Predictions of a model fitted to DFT for possibly hypothetical materials (not simulated directly):

Formula & Method & Barrier height Φ$_{Bn}$ [eV] \\
\hline
Rh(111) on a rock salt-structured KCl(001) substrate & ML-r2SCAN+rVV10 with HSE06 band edges & 2.91 \\
TiAl(101) on a delafossite-structured CuAlO$_2$(01$\bar{1}$2) substrate & ML-r2SCAN+rVV10 with HSE06 band edges & 1.68 \\
Co(0001) on a zircon-structured YPO$_4$(100) substrate & ML-r2SCAN+rVV10 with HSE06 band edges & 3.66 \\
W(110) on a Sr-terminated orthorhombic perovskite-structured SrSnO$_3$(010) substrate & ML-r2SCAN+rVV10 with HSE06 band edges & -0.17 \\
Ni(111) on a rhombohedral trifluoride-structured AlF$_3$(10$\bar{1}$0) substrate & ML-r2SCAN+rVV10 with HSE06 band edges & 2.62 \\
Sc(0001) on ZrO2-ended BaZrO3(001) (cubic perovskite structure) & ML-r2SCAN+rVV10 with HSE06 band edges & 0.34 \\
V(110) on an orthorhombic perovskite-structured YAlO$_3$(100) substrate & ML-r2SCAN+rVV10 with HSE06 band edges & 2.53 \\
Pt(111) on a wurtzite-structured BeO(10$\bar{1}$0) substrate & ML-r2SCAN+rVV10 with HSE06 band edges & 6.16 \\
NiAl(110) on MgAl2O4(001) (spinel structure) & ML-r2SCAN+rVV10 with HSE06 band edges & 3.29 \\
Al(001) on a K2NiF4-structured Sr$_2$TiO$_4$(001) substrate & ML-r2SCAN+rVV10 with HSE06 band edges & -0.16 \\
Pd(001) on an antifluorite-structured Na$_2$O(111) substrate & ML-r2SCAN+rVV10 with HSE06 band edges & 2.50 \\
Y(0001) on TiO2(101) (anatase structure) & ML-r2SCAN+rVV10 with HSE06 band edges & 0.05 \\
Ir(001) on a fluorite-structured PbF$_2$(110) substrate & ML-r2SCAN+rVV10 with HSE06 band edges & 2.92 \\
Sc(0001) on a BaO-terminated cubic perovskite-structured BaSnO$_3$(001) substrate & ML-r2SCAN+rVV10 with HSE06 band edges & -0.74 \\
Nb(110) on an In$_2$O$_3$(0001) (corundum type) substrate & ML-r2SCAN+rVV10 with HSE06 band edges & -0.74 \\
Au(001) on a fluorite-structured SrF$_2$(111) substrate & ML-r2SCAN+rVV10 with HSE06 band edges & 4.38 \\